crystal & symmetry & system & functional & surface formation energy [J/m²] \\
\hline
Mn$_{9}$Co$_{3}$Si$_{4}$(010) surface & Cm, No. 8 & - & ML-r2SCAN & 1.86 \\
AgBiO2 & R-3m & (01-12) surface & ML-r2SCAN & 0.29 \\
MgBe$_{2}$In$_{4}$Se$_{9}$(20$\bar{3}$) surface & C2, No. 5 & - & ML-r2SCAN+rVV10 & 0.64 \\
W$_{2}$LaB$_{2}$(011) surface & Immm, No. 71 & - & ML-r2SCAN & 2.04 \\